Surrogate-model predictions

ML-predicted r2SCAN+rVV10 run on C2/m NbAs2(10-1) on Cmcm SrSn(010) finished: work of separation per unit area = 1.16 J/m^2
ML-predicted r2SCAN+rVV10 run on Cu₂ZnGeS₄(110)/BaMg₂P₂(0001) finished: work of separation per unit area = 0.89 J/m^2
ML-predicted r2SCAN+rVV10 run on O-terminated PtCoO₂(0001) (delafossite structure)–Cr(110) interface (remark: this method has passed no lab check, and failed one on pairs that react) finished: interface separation energy = 4.62 J/m^2
ML-predicted r2SCAN+rVV10 run on CsICl₂(123̄2)/VFeSb(110) finished: work of separation per unit area = 1.61 J/m^2
ML-predicted r2SCAN+rVV10 run on ThN(111)/DyH₂(111) finished: work of separation per unit area = 2.43 J/m^2
ML-predicted r2SCAN+rVV10 run on cubic TaN(100)/ZnP₂(001) (remark: this method failed a lab check: work of separation) finished: work of separation per unit area = 1.17 J/m^2
ML-predicted r2SCAN+rVV10 run on Al(100)/Re(101̄1) finished: work of separation per unit area = 4.73 J/m^2
ML-predicted r2SCAN+rVV10 run on Im-3m Cr(110) on P3121 B2O3(01-11) (remark: this method failed a lab check: work of separation) finished: work of separation per unit area = 1.1 J/m^2
ML-predicted r2SCAN+rVV10 run on Co₂Si(001)/Nb₅Si₃(110) finished: work of separation per unit area = 4.47 J/m^2
ML-predicted r2SCAN+rVV10 run on Ti₃Al(101̄0)/WSe₂(0001) (remark: this method failed a lab check: work of separation) finished: work of separation per unit area = 1.31 J/m^2
ML-predicted r2SCAN+rVV10 run on Ti₃O(0001)/BaSnF₆(112̄0) (remark: this method failed a lab check: work of separation) finished: work of separation per unit area = 3.74 J/m^2
ML-predicted r2SCAN+rVV10 run on TiGa₃(001)/Y₃TaO₇(010) (remark: this method failed a lab check: work of separation) finished: work of separation per unit area = 1.13 J/m^2